amorphous Au53Al37Si10 oxide / ML-DFT (r2SCAN) (remark: a learned potential made the glass) / static dielectric constant: 11
a-Al<sub>2</sub>O<sub>3</sub>–In<sub>2</sub>O<sub>3</sub>–Ga<sub>2</sub>O<sub>3</sub> (52 mol% Al<sub>2</sub>O<sub>3</sub>, 34 mol% In<sub>2</sub>O<sub>3</sub>, 14 mol% Ga<sub>2</sub>O<sub>3</sub>) / ML-DFT (r2SCAN) (remark: a learned potential made the glass) / static dielectric constant: 11